Machine-learning estimates, not calculations

According to ML-r²SCAN+rVV10, a MgO₂H₂ (0001)/Rb₂HgO₂ (001) stack has a work of separation of 0.3 J/m2.

According to ML-r²SCAN+rVV10, an InTe (110)/Ta₂N (101̄0) stack has a work of separation of 2 J/m2.

According to ML-r²SCAN+rVV10, a Ru₂Si (010)/PdAs₂ (110) stack has a work of separation of 2.6 J/m2.

According to ML-r²SCAN+rVV10, a TaRu (110)/MgGeP₂ (110) stack (remark: this method failed a lab check: work of separation) has a work of separation of 3.1 J/m2.

At the ML-r²SCAN+rVV10 level, a Hf₃Te₂ (001)/Ca₂Ge (001) stack (remark: this method failed a lab check: work of separation) shows a work of separation of 0.7 J/m2.

At the ML-r²SCAN+rVV10 level, a NiB (110)/TaB₂ (0001) stack shows a work of separation of 4.9 J/m2.

At the ML-r²SCAN+rVV10 level, P21/c Co2Al9(101) on Fm-3m Pt(100) shows a work of separation of 5.2 J/m2.

According to ML-r²SCAN+rVV10, the interface between TiAl (101) and YVO₄ (110) (remark: this method failed a lab check: a work of adhesion's change between two substrates) has a work of separation of 1.7 J/m2.

According to ML-r²SCAN+rVV10, an YbHg (110)/MnPt (001) stack has a work of separation of 2.4 J/m2.

According to ML-r²SCAN+rVV10, a HfRu (100)/SiO₂ (001) [P4₁2₁2] stack (remark: this method failed a lab check: work of separation) has a work of separation of 3 J/m2.

According to ML-r²SCAN+rVV10, Mo(110) on NaF(001) (rock salt structure) (remark: this method failed a lab check: a work of adhesion's change between two substrates) has a work of separation of 0.4 J/m2.

At the ML-r²SCAN+rVV10 level, a Fe₃Al₂Si₄ (010)/BaAg₅ (112̄1) stack shows a work of separation of 2 J/m2.

According to ML-r²SCAN+rVV10, a Fe (110)/PaN (100) stack has a work of separation of 4 J/m2.

At the ML-r²SCAN+rVV10 level, a hexagonal Si₃N₄ (0001)/ε-GaSe (0001) stack shows a work of separation of 0.4 J/m2.

At the ML-r²SCAN+rVV10 level, the interface between Cu₃Au (111) and SrO-terminated SrTiO₃ (001) (remark: this method failed a lab check: a work of adhesion's change between two substrates) shows a work of separation of 0.8 J/m2.

According to ML-r²SCAN+rVV10, a Zr₅Te₄ (110)/ScAs (100) stack has a work of separation of 1 J/m2.

According to ML-r²SCAN+rVV10, the interface between Re (0001) and LiCl (110) (remark: this method failed a lab check: a work of adhesion's change between two substrates) has a work of separation of 0.5 J/m2.

At the ML-r²SCAN+rVV10 level, an Y₃Ge₅ (010)/Nb₃B₂ (111) stack shows a work of separation of 3.1 J/m2.

According to ML-r²SCAN+rVV10, a PaAs (100)/TlAlF₄ (001) stack (remark: this method failed a lab check: work of separation) has a work of separation of 0.3 J/m2.

According to ML-r²SCAN+rVV10, Ca(001) on YAlO3(010) (orthorhombic perovskite structure) (remark: this method failed a lab check: a work of adhesion's change between two substrates) has a work of separation of 2.7 J/m2.

At the ML-r²SCAN+rVV10 level, an YPt₃ (100)/PbS (110) stack (remark: this method failed a lab check: work of separation) shows a work of separation of 1.8 J/m2.

At the ML-r²SCAN+rVV10 level, a Sr₂Nb₅O₉ (001)/Y₆WO₁₂ (112̄0) stack (remark: this method failed a lab check: work of separation) shows a work of separation of 1.4 J/m2.

At the ML-r²SCAN+rVV10 level, R-3m LiPb(01-12) on R-3c GaF3(01-12) (remark: this method failed a lab check: work of separation) shows a work of separation of 0.9 J/m2.

According to ML-r²SCAN+rVV10, a hexagonal Co (101̄0)/YN (100) stack (remark: this method failed a lab check: work of separation) has a work of separation of 1.5 J/m2.